Surrogate-model predictions

When MnAl(001) [P4/mmm] grown on Ti5Se4(110) [I4/m] is calculated with surrogate r2SCAN+rVV10, the work of separation is 1.7 J m⁻².
When ZrRh3(100) [Pm-3m] grown on NiB(110) [Cmcm] is calculated with surrogate r2SCAN+rVV10, the work of separation is 4.03 J m⁻².
When CoPt(100) [P4/mmm] grown on BiAlO3(11-20) [R3c] is calculated with surrogate r2SCAN+rVV10 (remark: this method failed a lab check: work of separation), the work of separation is 2.36 J m⁻².
We ran surrogate r2SCAN+rVV10 on Nb3S4(10-10) [P63/m] grown on BaTiO3(110) [P4mm] (remark: this method failed a lab check: work of separation) and found that its work of separation is 1.39 J m⁻².
We ran surrogate r2SCAN+rVV10 on SrSn(001) [Cmcm] grown on Cr5B3(112) [I4/mcm] and found that its work of separation is 2.21 J m⁻².
We ran surrogate r2SCAN+rVV10 on Bi2Ir2O7(100) [Fd-3m] grown on W(100) [Pm-3n] and found that its work of separation is 4.97 J m⁻².
When I41md NbAs(001) on F-43m SiC(100) is calculated with surrogate r2SCAN+rVV10 (remark: this method failed a lab check: work of separation), the work of separation is 5.28 J m⁻².
We ran surrogate r2SCAN+rVV10 on V2AlC(0001) [P63/mmc] grown on SiS2(100) [Ibam] (remark: this method failed a lab check: work of separation) and found that its work of separation is 2.56 J m⁻².
When P42/mnm Ti2N(111) on R3m InSe(0001) is calculated with surrogate r2SCAN+rVV10 (remark: this method failed a lab check: work of separation), the work of separation is 2.09 J m⁻².
We ran surrogate r2SCAN+rVV10 on P63/mmc Ta4AlC3(0001) on Cmcm HfTe5(010) and found that its work of separation is 1.96 J m⁻².
We ran surrogate r2SCAN+rVV10 on LaRh2(100) [Fd-3m] grown on Hf2Ge(101) [I4/mcm] and found that its work of separation is 3.7 J m⁻².
When W(110) [Im-3m] grown on BiF3(101) [Pnma] is calculated with surrogate r2SCAN+rVV10 (remark: this method failed a lab check: work of separation), the work of separation is 1.4 J m⁻².
When ThN(111) [Fm-3m] grown on AuSn4(001) [Ccce] is calculated with surrogate r2SCAN+rVV10, the work of separation is 2.44 J m⁻².
When FePt(101) [P4/mmm] grown on BeO(10-10) [P63mc] is calculated with surrogate r2SCAN+rVV10 (remark: this method failed a lab check: work of separation), the work of separation is 0.73 J m⁻².
When W(100) [Im-3m] grown on NbSe3(001) [P21/m] is calculated with surrogate r2SCAN+rVV10, the work of separation is 2.84 J m⁻².
We ran surrogate r2SCAN+rVV10 on W(100) [Pm-3n] grown on Ag(111) [Fm-3m] and found that its work of separation is 3.26 J m⁻².